Approximate values from a learned model for real and hypothetical materials

We ran ML-r²SCAN with HSE06 band edges on the RuZn3/In2AsP(001) contact (remark: this method failed a lab check) and found that its n-type Schottky barrier is -0.09 eV.
We ran ML-r2SCAN on Pd3IrAl3Si in R3, no. 146 and found that its ω_p is 3.24 eV.